formula, theory, remark, result
"Te-As-Ge glass (25 at.% As and 11 at.% Ge, balance Te)", ML-hybrid DFT (HSE06), a learned potential made the glass, predicted electronic band gap ignoring tail states 1.33 eV
silicon aluminum oxide glass (Si₀.₈₄Al₀.₁₆O₁.₉₂), ML-DFT (r2SCAN), a learned potential made the glass, predicted gap with tail states 5.05 eV
"titanium gallium strontium oxide glass (Ga/(Ti+Ga+Sr) = 0.14, Sr/(Ti+Ga+Sr) = 0.12)", ML-DFT (r2SCAN), a learned potential made the glass, predicted gap with tail states 3.00 eV
"Ge-S-Te-Ga glass (28 at.% S, 20 at.% Te and 17 at.% Ga, balance Ge)", ML-hybrid DFT (HSE06), a learned potential made the glass, predicted electronic band gap ignoring tail states 1.74 eV
"Te-Si-Ge glass (16 at.% Si and 16 at.% Ge, balance Te)", ML-hybrid DFT (HSE06), a learned potential made the glass, predicted electronic band gap ignoring tail states 1.43 eV
amorphous Ge50Al9Se41, ML-r²SCAN+D3, a learned potential made the glass, predicted electronic band gap ignoring tail states 1.44 eV
"AlSiScYON glass (18.18 at.% Al, 15.7 at.% Si, 6.61 at.% Sc, 0.83 at.% Y, 36.38 at.% O and 22.3 at.% N)", ML-hybrid DFT (HSE06), a learned potential made the glass, predicted gap with tail states 4.13 eV
"SiTaON glass (21.7 at.% Si, 12.8 at.% Ta, 45.9 at.% O and 19.7 at.% N)", ML-DFT (r2SCAN), a learned potential made the glass, predicted gap with tail states 2.46 eV
"silicon strontium aluminum oxide glass (Sr/(Si+Sr+Al) = 0.23, Al/(Si+Sr+Al) = 0.17)", ML-DFT (r2SCAN), a learned potential made the glass, predicted gap with tail states 4.42 eV
"Se-Ga-Sb glass (35 at.% Ga and 5 at.% Sb, balance Se)", ML-hybrid DFT (HSE06), a learned potential made the glass, predicted electronic band gap ignoring tail states 2.40 eV
"SiScAlON glass (25.4 at.% Si, 11.7 at.% Sc, 2 at.% Al, 40.2 at.% O and 20.7 at.% N)", ML-hybrid DFT (HSE06), a learned potential made the glass, predicted gap with tail states 4.24 eV
amorphous Si85Ta9La6 oxide, ML-DFT (r2SCAN), a learned potential made the glass, predicted gap with tail states 4.40 eV